| Compound | Space group | Case | Functional | Remark | Result |
|---|---|---|---|---|---|
| Ba3SnO4 | Pmn21 | Al in an interstitial position | an ML model of the study of a defect (r2SCAN, against HSE06's band edges, with one trapped carrier's self-interaction removed) | further charges may be stable | defect formation energy (DFE) with EF at the center of the band gap, under defect-favoring growth conditions 3.22 eV |
| Zr2Ta3Ru | P63/mmc | (10-10) surface | an ML model of the study of adsorption in HSE06+D4 (starting from r2SCAN+rVV10's structures) | - | ΔE_S* (HSE06+D4) -3.88 eV |
| Cmcm TiSi2(001) on F-43m SiGe(110) | - | - | ML-r2SCAN+rVV10 | this method failed a lab check | W_sep 1.97 J/m2 |
| GdCuGe | P63/mmc | - | ML-DFT-r2SCAN | - | bulk modulus B0 94 GPa |
| cubic Li2S (111) covered by monoclinic Ga2O3 (100) | - | - | ML-r2SCAN+rVV10 with HSE06 band edges | - | valence band lineup (Ga2O3 measured from Li2S) -2.17 eV |
| MgMnTi(SiO4)3 | Cc | - | ML-PBEsol+U | - | ε_inf 5.02 |
| amorphous SiO2/HfO2 with an oxide layer of 50% P and 50% Te | - | - | ML-DFT-r2SCAN | a learned potential made the glass; this method failed a lab check; the HfO2 is largely crystalline | Vth change -0.854 V |
| interface of Ga0.8125Al0.1875N with Ga0.8125In0.1875N, (0001) orientation, at the in-plane lattice constant of GaN | - | - | ML-HSE06+SOC | this method failed a lab check | valence band lineup (Al0.1875Ga0.8125N measured from In0.1875Ga0.8125N) -0.37 eV |
| amorphous Sb16Ga39Se45 | - | - | ML-r2SCAN+D3 | a learned potential made the glass | per-atom formation energy -0.44 eV atom⁻¹ |
| a-Ta0.46Zr0.3Y0.13Sc0.11O2.11 | - | - | ML-r2SCAN+rVV10 | a learned potential made the glass | Young's modulus 114 GPa |
| a-Ga0.43Zn0.23In0.21Sn0.13O1.45 | - | - | ML-r2SCAN+rVV10 | a learned potential made the glass | mass density (ρ) 5.92 g cm⁻³ |
| 1L MoSe2 channel with an a-Al0.6Si0.4O1.24N0.31 dielectric | - | - | ML-r2SCAN with hybrid band edges | a learned potential made the glass; this method failed a lab check | conduction band lineup (Al0.6Si0.4O1.24N0.31 measured from MoSe2) 1.84 eV |
| interface of Si0.03125Ge0.875Sn0.09375 with Ge0.0625Si0.9375, (110) orientation, at the in-plane lattice constant of Ge | - | - | ML-HSE06+SOC | this method failed a lab check | valence band lineup (Si0.03125Ge0.875Sn0.09375 measured from Si0.9375Ge0.0625) 0.71 eV |
| LuSi in contact with AlGaN2 (0001) | - | - | ML-DFT-r2SCAN | - | interfacial energy per unit area (γ_int) 0.23 J/m2 |
| a-Al2O3/largely disordered RhCd interface | - | - | ML-DFT-r2SCAN | a learned potential made the glass | unrelaxed work of separation 1.24 J/m2 |
| HgBeSe2 | P3 | - | ML-r2SCAN+rVV10 | - | shear modulus 28.8 GPa |
| a-Na0.57In0.43O0.93 | - | - | ML-r2SCAN+rVV10 | a learned potential made the glass | mass density (ρ) 4.83 g cm⁻³ |
| Ta (110) coating on MoN (0001) (δ-MoN structure) | - | - | ML-r2SCAN+rVV10 | this method failed a lab check | W_sep 5.54 J/m2 |
| bilayer of AgInP2Se6 | - | - | ML-r2SCAN+rVV10 | this method failed a lab check | work of separation W_sep 0.266 J/m2 |
| AsP | P2/m | - | ML-r2SCAN+rVV10 | - | bulk modulus B0 30.9 GPa |
| AuIn2 (111) contact to 1L PtTe2 | - | - | ML-r2SCAN+rVV10 | - | unrelaxed work of separation W_sep 0.62 J/m2 |
| Ca2Au2GaAl3 | Cm | - | ML-DFT-r2SCAN | - | free-carrier plasma frequency 4.40 eV |
| LaFe4Si2 | I4/mmm | - | ML-DFT-r2SCAN | - | predicted energy gap 0.00 eV |
| 4H-SiC channel with an a-Hf0.9Si0.1O2 dielectric | - | - | ML-r2SCAN with hybrid band edges | a learned potential made the glass; this method failed a lab check | conduction band lineup (Hf0.9Si0.1O2 measured from 4H-SiC) 1.08 eV |